VFeNiAu (Pmmm)
functional: ML-r²SCAN
lowest volume plasmon energy E_p: 13 eV

Y8In3Re12Sn (P4/n, tetragonal)
functional: ML-r²SCAN
lowest volume plasmon energy E_p: 17 eV